A fitted model's guesses for real and hypothetical materials (not calculations).

| compound | symmetry | case | functional | remark | result |
|---|---|---|---|---|---|
| Ac2In5Ir8Te8 | No. 69 | - | ML-r2SCAN+rVV10 | - | ħω_p 1.97 eV |
| hexagonal MoSe2(0001)/anti-Ruddlesden-Popper Ca4P2O(001) | - | - | ML-r2SCAN+rVV10 | this method failed a lab check | ideal work of separation 0.48 J/m2 |
| amorphous SiO2/HfO2 with an oxide layer of 50% Ca and 50% Tm | - | - | ML-r2SCAN | a learned potential made the glass; this method failed a lab check; the HfO2 is largely crystalline | ΔVt -0.597 V |
| SrC2N4H2 (010) surface | No. 15 | from the bulk band edges | ML-r2SCAN | - | ionization potential (IP) 5.91 eV |
| amorphous Ga38Al35La22Ti5 oxide | - | - | ML-r2SCAN+rVV10 | a learned potential made the glass | mass density (ρ) 4.73 g/cm³ |
| NO3Sc3 | No. 166 | V_O | ML-r2SCAN with HSE06 band edges | further charges may be stable | acceptor ionization energy (-/0) 3.44 eV |
| NbTc gate electrode on a-HfO2 | - | - | ML-r2SCAN | a learned potential made the glass; this method failed a lab check | WF_eff 3.86 eV |
| Er6IIn5Si5 | No. 187 | - | ML-r2SCAN | 4f levels left out | estimated energy band gap 0.00 eV |